Estimates, from a fitted model

For each compound: ML-estimated bandgap [eV]; ML-estimated thermal conductivity [W/(m K)]
ErP2BO8: 8.32, 4.24
NdH2Br0.94Cl0.06O2: 5.30, 1.39
Pb2InAsS5: 1.83, 0.64
Rb2LiNbO0.2S3.8: 2.99, 0.88
Na2Zn0.7Hg0.3Sn2S6: 2.75, 1.03
KNaGa2Te4: 1.56, 0.93
SiAg8Se0.3S5.7: 1.53, 0.248
BiAg0.94K0.06OS: 1.50, 0.57
Ga0.9Ir0.1As: 1.14, 4.63
Cs2Zn5Sb4: 0.53, 1.07
Al0.04Ga0.96As: 1.47, 17.6
Y0.2Tm0.8H3: 2.34, 4.02
Sr0.8Ca0.2SbTeO: 1.14, 1.09
Cu3TaS3.9Se0.1 (P-43m): 2.78, 3.39
Rb0.9Cs2.1As: 0.93, 0.474
Cd4Sb6Se13: 1.18, 0.73